Task: estimate the ML-HSE06 result for antisite selenium on the cadmium sublattice in Cd9SiHg3Bi2Se17 (P2_1, #4) (remark: further charges may be stable).
Answer: donor level (+/0) above Ev 0.4 eV

Q: What does ML-HSE06 give for interstitial H in InSb (F-43m) (remark: further charges may be stable)?
A: The donor level (+/0) above Ev is 0.4 eV.

Q: What does ML-r2SCAN with HSE06 band edges give for antisite molybdenum on the lanthanum sublattice in LaMoN3 (R3c, #161) (remark: further charges may be stable)?
A: The donor level (+/0) above Ev is 1.7 eV.

Q: What does ML-r2SCAN with HSE06 band edges give for Si vacancy in LiAlWSiN4 (P-1) (remark: further charges may be stable)?
A: The donor level (+/0) above Ev is 0.4 eV.

Q: What does ML-HSE06 give for Sb vacancy in B2AlSb3 (Imm2) (remark: further charges may be stable)?
A: The donor level (+/0) above Ev is 0.3 eV.

Q: What does ML-HSE06 give for gadolinium on the zinc site in Zn2TaN3 (Cmc2_1, #36) (remark: further charges may be stable; 4f levels left out)?
A: The donor level (+/0) above Ev is 3.2 eV.

Q: What does ML-HSE06 give for hydrogen at an interstitial site in BaMnSe2 (P2_1/c, #14) (remark: further charges may be stable)?
A: The donor level (+/0) above Ev is 1.2 eV.

Task: estimate the ML-HSE06 result for hydrogen at an interstitial site in Ag2P3 (C2/m, #12) (remark: further charges may be stable).
Answer: donor level (+/0) above Ev 1.0 eV

Q: What does ML-r2SCAN with HSE06 band edges give for hydrogen at an interstitial site in hafnium titanate (P-1, #2) (remark: further charges may be stable)?
A: The donor level (+/0) above Ev is 3.9 eV.

Task: estimate the ML-HSE06 result for Au on Ra's site in RaSr4Au2O8 (I4/mmm) (remark: further charges may be stable).
Answer: donor level (+/0) above Ev 1.1 eV

Task: estimate the ML-r2SCAN+rVV10 with HSE06 band edges result for Sr on Ag's site in AgCd2InS4 (I-42m) (remark: further charges may be stable).
Answer: donor level (+/0) above Ev 1.7 eV

Task: estimate the ML-r2SCAN with HSE06 band edges result for strontium on the silver site in Ag6TaNbSe8 (F-43m, #216) (remark: further charges may be stable).
Answer: donor level (+/0) above Ev 1.4 eV